Machine-learned estimates follow: all values approximate what the named method would give, and none is a calculation or measurement. Some random noise has been added.

The surrogate HSE06 result for the pair dissociation energy (energy needed to split the neutral pair into isolated neutral defects) of the 1NN complex of one Ni atom in an interstitial position with interstitial Hf in HfO2 (P21/c) is -0.8 eV.
Modelling Nb(110) on polar orthorhombic hafnia-type ZrO2(100) with 13.0 atoms of O per square nanometre between them (remark: not checked against measurements) with surrogate r2SCAN, one finds that the relaxed separation work (lower of the values for leaving the impurity on the film or on the substrate) is 1.3 J/m2.
What does surrogate r2SCAN give for the segregation energy (best interface site versus semiconductor bulk, negative values favour pile-up) of the C_i defect located at the Si(001)/HfSn (relaxed from COD 2310242) boundary (remark: an idealized interface)? -2.31 eV.
Based on surrogate r2SCAN, the work of separation (relaxed, with the impurity staying on whichever surface gives the lower energy) for AgMg(110) bonded to N-ended Ta2N(11-21) (ε-Fe2N structure) with 1/4 ML of Si in between (remark: not checked against measurements) is estimated at 1.5 J/m².
If you need the interfacial work of separation for the Mo(110)/C-ended W2C(110) (ζ-Fe2N structure) stack with 6.3 atoms of C per square nanometre between the layers (remark: this method has passed no lab check, and failed one on pairs that react), surrogate r2SCAN+rVV10 gives 3.5 J/m².
